Machine-learning estimates for real and hypothetical materials.

According to ML-DFT (r2SCAN), Ba5Si2P6 (R-3, no. 148) has a heat of formation of -1.09 eV/atom.

According to ML-DFT (r2SCAN), U6FeTe2 (P-62m, no. 189) has a predicted band gap of 0.00 eV.

According to ML-GW (G0W0 from r²SCAN), Ba3ZnO4 (Cmmm, no. 65) has a predicted band gap of 3.30 eV.

According to ML-hybrid DFT (HSE06), amorphous Ge30Sb13Se40Te17 (remark: a learned potential made the glass) has a predicted energy gap excluding band tails of 1.67 eV.

According to an ML model of a dielectric-dependent hybrid with spin–orbit coupling, the AgTaO3–YInO3 heterointerface, (001) orientation, at the in-plane lattice constant of Ca0.5Pb0.5Zr0.5Ge0.5O3 (remark: this method failed a lab check) has a conduction band step from the first layer to the second layer of 1.22 eV.

According to ML-r²SCAN+rVV10, LaOCl(001) covered by TiN(001) (remark: this method failed a lab check) has a work of separation W_sep of 0.35 J/m^2.

According to ML-hybrid DFT (HSE06), NaLa(SO4)2·H2O (P3_121, no. 152) has a predicted band gap of 7.70 eV.

At the ML-DFT (r2SCAN) level, a-Al2O3 with a Cu3Al overlayer, interfacial oxygen 4.5 nm⁻² (remark: a learned potential made the glass; this method failed a lab check) shows an eWF of 4.79 eV.

According to ML-DFT (r2SCAN), Pd3Be(001) surface (P4/mmm, no. 123) has a vacuum work function of 4.85 eV.

At the ML-r²SCAN+rVV10 with HSE06 band edges level, Im-3m Na(100) on top of P-3m1 Pd3P2S8(0001) (remark: this method failed a lab check) shows a Φ_Bn of 0.49 eV.

According to ML-r²SCAN+rVV10 with HSE06 band edges, P21/m ZrSe3(001) on P63/mmc BaAgP(0001) has a valence band step from the substrate to the film of -0.83 eV.

At the ML-DFT (r2SCAN) level, SrPb3O (P4/nmm, no. 129) shows a heat of formation of -1.06 eV/atom.